Surrogate-model predictions

| crystal | method | remark | ideal work of separation [J m⁻²] |
|---|---|---|---|
| Ti₅Te₄(110)/Ca₂Ge(001) stack | ML-r2SCAN+rVV10 | this method failed a lab check: work of separation | 0.78 |
| P41212 Ti5Si4(100) on P4/mbm Nb3B2(100) | ML-r2SCAN+rVV10 | - | 4.8 |
| cubic NbN(100)/LaCu₂(101̄1) stack | ML-r2SCAN+rVV10 | - | 1.9 |
| YCu₅(101̄0)/hexagonal MoS₂(0001) stack | ML-r2SCAN+rVV10 | this method failed a lab check: work of separation | 1.42 |
| YbIn(110)/TiO₂(110) [P4₂/mnm] stack | ML-r2SCAN+rVV10 | this method failed a lab check: work of separation | 1.91 |
| TeO₂(101)/AuBr(001) stack | ML-r2SCAN+rVV10 | - | 0.2 |
| Nb₂B₃(010)/BaNbO₃(100) stack | ML-r2SCAN+rVV10 | - | 2.6 |
| Pm-3m ErMg(110) on Cc Cu2GeS3(010) | ML-r2SCAN+rVV10 | this method failed a lab check: work of separation | 2.7 |
| InGaAs₂(100) [zincblende (110)]/CdSnP₂(110) stack | ML-r2SCAN+rVV10 | - | 1.62 |
| Pt(001) on Nb₂O₅(100) | ML-r2SCAN+rVV10 | this method failed a lab check: a work of adhesion's change between two substrates | 1.24 |
| Fm-3m Pt(111) on C2/m CoGe(110) | ML-r2SCAN+rVV10 | - | 3.62 |
| Pm-3n V3Sb(111) on Fm-3m Na2S(111) | ML-r2SCAN+rVV10 | this method failed a lab check: work of separation | 0.88 |
| Ru(0001) on Al-terminated V₂AlC(0001) | ML-r2SCAN+rVV10 | this method has passed no lab check, and failed one on pairs that react | 4.79 |
| Fm-3m CoSi2(110) on Pm-3m TbHg(110) | ML-r2SCAN+rVV10 | - | 3 |
| InN(0001)A/MgI₂(0001) stack | ML-r2SCAN+rVV10 | - | 0.27 |
| SrGa₄(112)/PaAs(100) stack | ML-r2SCAN+rVV10 | - | 1.28 |